Machine-learning estimates, not calculations

1. W (110) on a Ti-terminated PbTiO3 (100) (tetragonal perovskite structure) substrate: ML-estimated r2SCAN+rVV10 (remark: this method failed a lab check: a work of adhesion's change between two substrates) reversible work per unit area to separate the interface into two free surfaces 2.4 J m⁻²
2. Cu (100)/TiH2 (112) stack: ML-estimated r2SCAN+rVV10 work per unit area to separate the interface into two free surfaces 2.3 J m⁻²
3. Nb3Au (110)/YGe (010) stack: ML-estimated r2SCAN+rVV10 work per unit area to separate the interface into two free surfaces 3.2 J m⁻²
4. Ibam V6Si5(110) on P63/mmc Na3P(0001): ML-estimated r2SCAN+rVV10 (remark: this method failed a lab check: work of separation) work per unit area to separate the interface into two free surfaces 1.1 J m⁻²
5. InTe (111)/TiRu (100) stack: ML-estimated r2SCAN+rVV10 work per unit area to separate the interface into two free surfaces 2.5 J m⁻²
6. K(110) on B-ended ReB2(0001) (rhenium diboride structure): ML-estimated r2SCAN+rVV10 (remark: this method has passed no lab check, and failed one on pairs that react) reversible work per unit area to separate the interface into two free surfaces 1.3 J m⁻²
7. Cs (100)/Pd3Sn (100) stack: ML-estimated r2SCAN+rVV10 work per unit area to separate the interface into two free surfaces 1.4 J m⁻²
8. Pm-3n Nb3Pt(110) on Pm-3n W(110): ML-estimated r2SCAN+rVV10 work per unit area to separate the interface into two free surfaces 7.3 J m⁻²
9. Nb5B6 (010)/AlN (11-20) stack: ML-estimated r2SCAN+rVV10 (remark: this method failed a lab check: work of separation) work per unit area to separate the interface into two free surfaces 2.6 J m⁻²
10. P-3m1 Ta2C(01-11) on P6/mmm YB2(11-20): ML-estimated r2SCAN+rVV10 work per unit area to separate the interface into two free surfaces 3.5 J m⁻²
11. bcc W (111)/Ag3Sn (001) stack: ML-estimated r2SCAN+rVV10 work per unit area to separate the interface into two free surfaces 3.1 J m⁻²
12. Cu3Au (100)/Si (100) stack: ML-estimated r2SCAN+rVV10 (remark: this method failed a lab check: work of separation) work per unit area to separate the interface into two free surfaces 3.8 J m⁻²
13. TaNi2 (001)/Ru (10-10) stack: ML-estimated r2SCAN+rVV10 work per unit area to separate the interface into two free surfaces 5 J m⁻²
14. AgGaSe2 (101)/Li2Te (110) stack: ML-estimated r2SCAN+rVV10 work per unit area to separate the interface into two free surfaces 0.6 J m⁻²
15. TmMg (110)/Ti5Te4 (110) stack: ML-estimated r2SCAN+rVV10 work per unit area to separate the interface into two free surfaces 1.6 J m⁻²
16. Nb3Te4 (10-10)/IrO2 (100) stack: ML-estimated r2SCAN+rVV10 work per unit area to separate the interface into two free surfaces 2.2 J m⁻²